# Approximate values from a learned model for known or invented materials (not simulated directly)

When a cubic Ir(111)/rhombohedral Cs$_{2}$O(0001) stack is calculated with ML-r2SCAN+rVV10 with HSE06 band edges (remark: this method failed a lab check), the n-SBH is 1.70 eV.
We ran ML-r2SCAN+rVV10 on HfTeS (2L) (remark: this method failed a lab check) and found that its energy per unit area required to separate the layers is 0.278 J m⁻².
When a-Sr$_{0.84}$N$_{0.13}$S$_{0.03}$ (2.672 g/cm3) is calculated with ML-r2SCAN+rVV10 (remark: a learned potential made the glass), the Young modulus is 36.6 GPa.
We ran ML-r2SCAN with HSE06 band edges on $\mathrm{Mn_{Bi}}$ in V$_{2}$Bi$_{4}$O$_{11}$ (P$\bar{1}$, no. 2) (remark: further charges may be stable) and found that its (0/−) charge transition level above the VBM is 2.03 eV.